Surrogate-model predictions for known or invented materials:

formula  space group  system  functional  remark  result
Sm2Sn3BiI2O8  Cc  -  ML-r²SCAN  -  formation energy from the elements -2.06 eV/atom
indium  Im-3m  Ir at infinite dilution  ML-r²SCAN  -  enthalpy of solution from the pure element 0.49 eV
sodium strontium hafnium nitride Na2SrHf2N4  R-3m  -  ML-HSE  -  estimated bandgap 1.65 eV
Ti2N (101)–Re (0001) interface  -  -  ML-r²SCAN+rVV10  this method failed a lab check  interfacial work of separation 3.71 J m⁻²